Learned estimates of DFT results for known or invented materials (not simulated directly).

- Ce6Dy6AlCo4Ge [Pmm2, #25]: ML-r²SCAN formation energy per atom -0.21 eV atom⁻¹
- Ba2YF7 [C2/c, #15]: ML-r²SCAN formation energy per atom -3.92 eV atom⁻¹
- ZnSb2Ge [P4/mmm, #123]: ML-r²SCAN formation energy per atom 0.19 eV atom⁻¹
- K4SrU3O12 [Im-3m, #229]: ML-vdW-DF-cx formation energy per atom -2.91 eV atom⁻¹
- BaGd4Au5 [P4/mmm, #123]: ML-r²SCAN formation energy per atom -0.81 eV atom⁻¹
- BaSb2S4 [Pbcm, #57]: ML-r²SCAN formation energy per atom -0.99 eV atom⁻¹
- FeIn2SiSe6 [C2/c, #15]: ML-r2SCAN+rVV10 formation energy per atom -0.49 eV atom⁻¹
- Ba7Mg4RuAu4 [R-3m, #166]: ML-r²SCAN formation energy per atom -0.37 eV atom⁻¹
- Ba6PtGe2 [Immm]: ML-GGA-PBEsol formation energy per atom -0.48 eV atom⁻¹
- Al2TaN3 [P63/mmc]: ML-r²SCAN formation energy per atom -1.38 eV atom⁻¹
- Zn12Si [Im-3, #204]: ML-r²SCAN formation energy per atom 0.09 eV atom⁻¹
- SmAgMgP2 [P3m1, #156]: ML-HSE formation energy per atom -0.99 eV atom⁻¹
- YNi2(As2O7)2 [I23]: ML-r2SCAN+U formation energy per atom -1.69 eV atom⁻¹
- Ca3Ti9O20 [Cm, #8]: ML-r²SCAN formation energy per atom -3.37 eV atom⁻¹
- Ca12Sc2Zn4AgPd2 [P-3m1, #164]: ML-r²SCAN formation energy per atom -0.23 eV atom⁻¹
- Ti3InB [Pm-3m]: ML-r²SCAN formation energy per atom -0.48 eV atom⁻¹
- TaW4Cr [P4/mmm, #123]: ML-r²SCAN formation energy per atom 0.03 eV atom⁻¹
- NaMg3Co8 [P3m1]: ML-r²SCAN formation energy per atom 0.11 eV atom⁻¹
- LaMgRh2Ir2 [P-3m1, #164]: ML-r²SCAN formation energy per atom -0.47 eV atom⁻¹
- Cu3O2(AsO4) [Cmc21, #36]: ML-r2SCANh formation energy per atom -0.87 eV atom⁻¹
- Nb3VNi6Ir6 [Cmmm]: ML-r²SCAN formation energy per atom -0.44 eV atom⁻¹
- Ca3Ac2HfO4F8 [Pna21, #33]: ML-r2SCAN+rVV10 formation energy per atom -3.92 eV atom⁻¹
- Y3Se3S [P21/m]: ML-r2SCAN+rVV10 formation energy per atom -2.22 eV atom⁻¹
- CaSrZnSe3 [Pnma, #62]: ML-r2SCAN+rVV10 formation energy per atom -1.80 eV atom⁻¹
- CePd4O [Cmmm]: ML-r²SCAN formation energy per atom -1.03 eV atom⁻¹
- MgZn6CuPtAu [Imm2]: ML-r²SCAN formation energy per atom -0.25 eV atom⁻¹
- Y2RuO5 [P42/m, #84]: ML-r²SCAN formation energy per atom -2.85 eV atom⁻¹
- ScRu3Ge2 [P-3m1, #164]: ML-r²SCAN formation energy per atom -0.56 eV atom⁻¹
- SrMgAl4C4 [P2/m, #10]: ML-rev-vdW-DF2 formation energy per atom -0.15 eV atom⁻¹
- SrGeSe [P4/nmm, #129]: ML-r2SCAN+rVV10 formation energy per atom -1.30 eV atom⁻¹
- Sc2Ga3Bi3 [Pmmm, #47]: ML-r2SCAN+rVV10 formation energy per atom -0.32 eV atom⁻¹
- Ti3ZnAl2 [P4/mmm, #123]: ML-r²SCAN formation energy per atom -0.38 eV atom⁻¹